{"formula": "(001)-oriented MgO3Se surface", "sg": "P21/m", "case": "from the bulk band edges", "xc": "ML-r2SCAN meta-GGA", "EA [eV]": 2.00}
{"formula": "Ge2Sb2Te18Th3Y4", "sg": "P4mm", "case": "neutral vacancy on the Te sublattice", "xc": "ML-r2SCAN+D4", "vacancy-induced Δμ_tot [Bohr magnetons]": 0.000}
{"formula": "Y7TaSi8O28", "sg": "P1", "case": "neutral Y vacancy, Y-rich", "xc": "ML-r2SCAN meta-GGA", "E_f (unrelaxed) [eV]": 8.6}
{"formula": "C17H15NNiO5S", "sg": "P-1", "xc": "ML-r2SCAN+rVV10", "electron DOS mass mde [mₑ]": 7.2}
{"formula": "Ga2In2MgSSe4", "sg": "P3m1", "xc": "ML-r2SCAN + spin-orbit coupling", "r2SCAN band gap with spin-orbit coupling [eV]": 0.86}
{"formula": "Pd3S6Si2", "sg": "R-3m", "xc": "ML-r2SCAN shifted to the HSE06 gap", "refractive index along the c axis at 589 nm": 3.10}
{"formula": "SrSiN", "sg": "P21/m", "xc": "ML-r2SCAN meta-GGA", "elastic tensor component C13 [GPa]": 36}
{"formula": "Fe2Pd9Sn", "sg": "P4/mmm", "xc": "ML-r2SCAN meta-GGA", "ħω_p,min [eV]": 3.21}